Surrogate-model predictions

surrogate r²SCAN+rVV10 run on Fm-3m Cs2PbCl6(110) on F-43m CuI(110) finished: ideal work of separation (W_sep) = 0.49 J m-2
surrogate r²SCAN+rVV10 run on B6As(0001)/B6P(0001) finished: ideal work of separation (W_sep) = 6.38 J m-2
surrogate r²SCAN+rVV10 run on YPt3(110)/AlB2(10-11) finished: ideal work of separation (W_sep) = 4.1 J m-2
surrogate r²SCAN+rVV10 run on VH2(110)/Ta3Al2C(110) finished: ideal work of separation (W_sep) = 3.45 J m-2